{"formula": "monoclinic HgGeSiO5", "sg": "C2/c", "xc": "ML-r2SCAN", "crystallographic density Dx [g cm⁻³]": 6.99}